Surrogate-model predictions

Crystal, Symmetry, System, Functional, Remark, Result
ferroelectric orthorhombic hafnium dioxide, -, Zr at the Hf position adjacent to As at the O position, surrogate HSE06, -, binding energy of the complex for (As_O–Zr_Hf)^+5 from As_O^+5 + Zr_Hf^0 (positive = bound) 0.15 eV
zinc-blende GaP, F-43m, Mg on Ga's site next to interstitial Cl, ML-predicted HSE06, -, binding energy of the complex for (Mg_Ga–Cl_i)^0 from Mg_Ga^-1 + Cl_i^+1 (positive = bound) 0.87 eV
4H-SiC, P63mc, Nb on C's site next to Sc on Si's site, surrogate HSE06, -, binding energy of the complex for (Nb_C–Sc_Si)^-1 from Nb_C^0 + Sc_Si^-1 (positive = bound) 0.54 eV
ordered Hf0.5Zr0.5O2, "Pc, #7", "Sr at the Hf position adjacent to Li at the Zr position, ordered arrangement of the alloy atoms", estimated HSE06, shallow levels aren't counted, (+1/0) level's depth below the conduction band minimum 4.85 eV
theta-aluminium oxide, -, La at the Al position adjacent to As at the Al position, estimated HSE06, -, binding energy of the complex for neutral defects (positive = bound) 0.31 eV
rhombohedral lanthanum aluminum oxide, "R-3c, #167", "interstitial N (N_i) diffusion, charge state -1", ML-predicted HSE06, -, migration barrier 1.4 eV
disilicon dinitride oxide (Si2N2O), "Cmc2_1, #36", Ti at the Si position adjacent to Ta at the Si position, ML-estimated HSE06, -, binding energy of the complex for (Ta_Si–Ti_Si)^-3 from Ta_Si^-1 + Ti_Si^-2 (positive = bound) -0.3 eV
gallium(III) nitride (GaN), -, Li at the Ga position adjacent to La at the Ga position, ML-predicted HSE06, -, binding energy of the complex for (La_Ga–Li_Ga)^-2 from La_Ga^0 + Li_Ga^-2 (positive = bound) 0.28 eV
gallium(III) arsenide (GaAs), -, Sc at the Ga position adjacent to S at the As position, estimated HSE06, -, binding energy of the complex for neutral defects (positive = bound) 0.28 eV
germanium (Ge), -, "vacancy-assisted diffusion of substitutional Ni on Ge sites, charge state 0", estimated r2SCAN, -, migration barrier 0.98 eV
In2O3, Ia-3, "C migration by the interstitial mechanism, bixbyite, charge 0", estimated r2SCAN, -, migration barrier 2.07 eV
tungstenite (tungsten disulphide), "P6_3/mmc, #194", Mo at the W position adjacent to Be at the W position, estimated HSE06, shallow levels aren't counted, (-2/-3) level relative to the valence band maximum 1.11 eV
silicon (Si), -, "vacancy-assisted diffusion of substitutional Cd on Si sites, charge state +1", ML-estimated HSE06, -, migration barrier 1.48 eV
low quartz (silicon dioxide), -, Zn at the Si position adjacent to P at the Si position, ML-HSE06, shallow levels aren't counted, (0/-1) level relative to the valence band maximum 1.91 eV
β-silicon nitride, "P6_3/m, #176", H interstitial defect adjacent to Sc at the Si position, estimated HSE06, -, "binding energy of the complex for p-type limit, EF = Ev (positive = bound) 0.72 eV"
monoclinic zirconium oxide, "P2_1/c, #14", "interstitial Cr (Cr_i) diffusion, charge state +6", ML-HSE06, -, migration barrier 2.03 eV
magnesia (MgO), -, N interstitial defect adjacent to C at the O position, ML-HSE06, -, binding energy of the complex for (C_O–N_i)^+1 from C_O^0 + N_i^+1 (positive = bound) 3.63 eV
monoclinic gallia, -, F interstitial defect adjacent to P at the O position, ML-estimated HSE06, -, binding energy of the complex for (P_O–F_i)^+2 from P_O^+3 + F_i^-1 (positive = bound) 2.16 eV
rutile GeO2, P42/mnm, Al on Ge's site next to Ti on Ge's site, ML-predicted HSE06, -, "binding energy of the complex for p-type limit, EF = Ev (positive = bound) 0.07 eV"
IGZO (InGaZnO4), "P2/m, #10", "Y at the In position adjacent to Be at the In position, ordered arrangement of the alloy atoms", ML-estimated HSE06, shallow levels aren't counted, (+1/0) level relative to the valence band maximum 0.47 eV
tetragonal stannous oxide, "P4/nmm, #129", "interstitial W (W_i) diffusion, charge state +6", ML-predicted r2SCAN, -, migration barrier 1.59 eV
indium(III) phosphide (InP), -, Nb at the In position adjacent to B at the In position, surrogate HSE06, -, binding energy of the complex for (B_In–Nb_In)^0 from B_In^0 + Nb_In^0 (positive = bound) 0.07 eV
tetragonal SrTiO3, I4/mcm, interstitial Cl next to interstitial O, ML-predicted HSE06, -, binding energy of the complex for (Cl_i–O_i)^+1 from Cl_i^+1 + O_i^0 (positive = bound) 0.12 eV
anatase TiO2, I41/amd, Mg on Ti's site next to Re on Ti's site, surrogate HSE06, -, binding energy of the complex for (Mg_Ti–Re_Ti)^+1 from Mg_Ti^-2 + Re_Ti^+3 (positive = bound) 0.77 eV
boron nitride (BN), "F-43m, #216", Be interstitial defect adjacent to Ga at the B position, surrogate HSE06, shallow levels aren't counted, (+1/0) level relative to the valence band maximum 4.28 eV
wurtzite beryllia, -, Si at the O position adjacent to C at the Be position, ML-estimated HSE06, shallow levels aren't counted, (-4/-5) level relative to the valence band maximum 9.42 eV
cuprite (dicopper oxide), -, H interstitial defect adjacent to Re at the Cu position, ML-HSE06, -, binding energy of the complex for (Re_Cu–H_i)^+1 from Re_Cu^+1 + H_i^0 (positive = bound) 1.08 eV
CaF2, Fm-3m, "Ta migration by the interstitial mechanism, fluorite-type, charge +1", estimated HSE06, -, migration barrier 1.87 eV
rutile stannic oxide, -, Zn at the Sn position adjacent to Sr at the Sn position, surrogate HSE06, -, binding energy of the complex for neutral defects (positive = bound) 1.68 eV
aluminum nitride (AlN), -, N self-interstitial adjacent to Mn at the Al position, ML-estimated HSE06, shallow levels aren't counted, (+1/0) level's depth below the conduction band minimum 3.97 eV
cadmium telluride (CdTe), -, Y at the Cd position adjacent to P at the Te position, ML-estimated HSE06, -, binding energy of the complex for neutral defects (positive = bound) 2.08 eV
cubic zinc(II) sulfide, -, Zn vacancy defect adjacent to Fe at the Zn position, estimated HSE06, -, "binding energy of the complex for p-type limit, EF = Ev (positive = bound) 0.17 eV"